Throughout this document, values are a machine-learned model's estimates of what the named functional would produce, not calculations or measurements. Some random noise has been added.

For the Ni_i-Ta_i associate in Si, the ML-predicted HSE06 binding energy (positive if they attract) (between neutral defects) is 1.4 eV.
If you need the E$_{bind}$ (energy cost of separating the pair) for neutral defects for a F–Li defect pair (F$_\text{Si}$–Li$_\text{i}$) in Si, ML-predicted HSE06 gives 1.54 eV.
We consider the nickel interstitial attached to the Mg4V complex in diamond cubic Si (Fd-3m) (remark: all defects neutral), for which the ML-predicted HSE06 binding energy of the added interstitial is 2.2 eV.
The E$_{bind}$ (energy cost of separating the pair) for neutral pair from neutral constituents for N on Si's site next to interstitial Ag in diamond cubic Si (Fd-3m), according to ML-predicted HSE06, is 1.32 eV.
Q: What is the ML-predicted HSE06 interstitial-to-cluster binding energy for an interstitial boron atom added to a dopant-vacancy complex of composition Mg2V in diamond cubic Si (Fd-3m) (remark: all defects neutral)? A: 3.3 eV.
If ML-predicted HSE06 is used for C on Si's site next to In on Si's site in diamond cubic Si (Fd-3m), the resulting association energy (positive means attraction) for neutral defects is about 0.9 eV.
This section concerns a vacancy of Ge next to F on Si's site in zinc-blende SiGe (F-43m, an ordered alloy), whose pairing energy (energy cost of separating the pair) for neutral defects in ML-predicted HSE06 is 1.7 eV.
The ML-predicted HSE06 result for the binding energy (positive if they attract) (between neutral defects) of a nearest-neighbor Zn(i)–As(Si) pair in silicon is 0.17 eV.
In the ML-predicted HSE06 description of the defect in diamond cubic silicon made by adding the nitrogen interstitial to a dopant-vacancy complex of composition Mg2V, the capture energy (drop in energy on adding one neutral interstitial to the neutral cluster) is 3.7 eV.
The ML-predicted HSE06 data give the association energy (energy released on pairing) for neutral pair from neutral constituents for a complex of substitutional gallium and substitutional bromine in Si (silicon) as about 2.2 eV.
The entry for B on Ge's site next to interstitial S in zinc-blende SiGe (F-43m, an ordered alloy) records the ML-predicted HSE06 pairing energy (energy cost of separating the pair) for neutral pair from neutral constituents as 1.17 eV.
At the ML-predicted HSE06 level, the interstitial trapping energy for a single sodium interstitial trapped by a dopant-vacancy complex of composition N4V in silicon (Si) (remark: all defects neutral) is 3.86 eV.
The overall binding energy that ML-predicted HSE06 assigns to a vacancy with one N and three Te on neighbouring lattice sites in diamond cubic silicon (remark: all defects neutral) is 10.9 eV.
With the ML-predicted HSE06 functional, the E_bind for neutral pair from neutral constituents (positive = bound) for Ru on Si's site next to Sc on Si's site in diamond cubic Si (Fd-3m) works out to 1.8 eV.
The entry for a Bi substitutional next to the Pt interstitial (Bi(Si)–Pt(i)) in diamond cubic Si (Fd-3m) records the ML-predicted HSE06 binding energy (positive if they attract) (between neutral defects) as about 0.48 eV.
For a single CGe3V defect in diamond cubic elemental silicon (Fd$\bar{3}$m) (remark: all defects neutral), the ML-predicted HSE06 overall binding energy is about 1.8 eV.
